# Approximate values from a learned model for possibly hypothetical materials

| Formula | Symmetry | Case | Method | Result |
|---|---|---|---|---|
| Pnnm CaBr2(010) on P42/mnm SnO2(100), fit 2 | - | - | ML-r2SCAN+rVV10 with HSE06 band edges | valence offset (film less substrate) 1.48 eV |
| ordered Zn0.5Mg0.5S | Pmc21 | (100) surface plane | ML-r2SCAN | ionization potential 6.64 eV |
| Cd4Ta2O9 | P-3c1 | - | ML-r2SCAN | electronic permittivity 4.49 |
| Sr2Ge3S8 | C2/m | (201) surface plane | ML-r2SCAN | surface energy 0.28 J/m2 |